Calculated results with some random noise added

Formula & Space group & Case & Method & Remark & Result \\
\hline
corundum Al$_{2}$O$_{3}$ & - & vanadium diffusing interstitially, +2 charge state, unpaired electrons: 3 & approximate r2SCAN & - & migration barrier along [0 0 1] 3.7 eV \\
α-quartz GeO$_{2}$ & - & F diffusing interstitially, +1 charge state & approximate r2SCAN & - & migration barrier along [0 0 1] 1.28 eV \\
AlAs & - & Ag diffusing interstitially, +1 charge state & approximate HSE06 & - & migration barrier for 3D percolation 0.14 eV \\
bixbyite Sc$_{2}$O$_{3}$ & - & Ta diffusing interstitially, +2 charge state, unpaired electrons: 3 & approximate HSE06 & If the spin changes on the way, to 1 unpaired electrons, the barrier in r2SCAN could be as low as 2.02 eV; If the spin changes on the way, to 1 unpaired electrons, the barrier in HSE06 could be as low as 2.12 eV & migration barrier for 3D percolation 1.78 eV \\
zinc-blende ZnS & - & diffusion of Zn-site Ni via Zn vacancies, -2 charge state, unpaired electrons: 2 & approximate HSE06 & - & migration barrier for 3D percolation 1.17 eV \\
rhombohedral YOF & - & Mo diffusing interstitially, +2 charge state & approximate HSE06 & In r2SCAN the search met a form with two or more host atoms on other elements' sites, 3.9 eV under the path's top; The program warned of excitonic_instability at the lowest form or on the highest hop, so an electronic state may not be the lowest & migration barrier in the (0 0 1) plane 4.45 eV \\
rutile SnO$_{2}$ & - & diffusion of Sn-site Ta via Sn vacancies, -3 charge state & approximate HSE06 & - & migration barrier along [0 0 1] 3.5 eV \\
GaN & P63mc & Ni migration by the interstitial mechanism, wurtzite, charge +2, unpaired electrons: 2 & approximate r2SCAN & - & migration barrier in the (0 0 1) plane 1.45 eV \\